Formula & Functional & Remark & Formation energy per atom (ΔEf) [eV/atom] \\
\hline
germanium-silicon-sulfur glass (6 at.% Ge, 22 at.% Si and 72 at.% S) & ML-r2SCAN+D3 & a learned potential made the glass & -0.5 \\
antimony-tellurium glass (36 at.% Sb and 64 at.% Te) & ML-r2SCAN+D3 & a learned potential made the glass & 0.0 \\
germanium-silicon-arsenic-sulfur glass (16 at.% Ge, 10 at.% Si, 16 at.% As and 58 at.% S) & ML-r2SCAN+D3 & a learned potential made the glass & -0.3 \\
amorphous Si57Y26Ta9Ti8 oxide & ML-r2SCAN & a learned potential made the glass & -3.2 \\
amorphous Ta43S28Sr19La10 oxide & ML-r2SCAN & a learned potential made the glass & -2.9 \\
Si32.3La3.3Mg1.5O46.5N16.4 glass & ML-r2SCAN & a learned potential made the glass & -2.4 \\
amorphous Ge9Sb9Se82 & ML-r2SCAN+D3 & a learned potential made the glass & 0.0 \\
amorphous Ga28Ge12Sb60 & ML-r2SCAN+D3 & a learned potential made the glass & -0.2 \\
amorphous Al49As38Sc13 oxide & ML-r2SCAN & a learned potential made the glass & -2.7 \\
gallium-germanium-tellurium glass (10 at.% Ga, 6 at.% Ge and 84 at.% Te) & ML-r2SCAN+D3 & a learned potential made the glass & 0.0 \\
Ge-doped Al2O3 glass (15 cation % Ge) & ML-r2SCAN & a learned potential made the glass & -2.9 \\
germanium-tellurium-selenium glass (25 at.% Ge, 46 at.% Te and 29 at.% Se) & ML-r2SCAN+D3 & a learned potential made the glass & 0.0 \\
amorphous Si40Mg33Sr17Sc10 oxide & ML-r2SCAN & a learned potential made the glass & -3.1 \\
amorphous Mg51Si35Y14 oxynitride with 35% N & ML-r2SCAN & a learned potential made the glass & -2.4 \\
amorphous Sb15Si6Te64S15 & ML-r2SCAN+D3 & a learned potential made the glass & 0.0 \\
amorphous Ge22Te42Se36 & ML-r2SCAN+D3 & a learned potential made the glass & 0.0 \\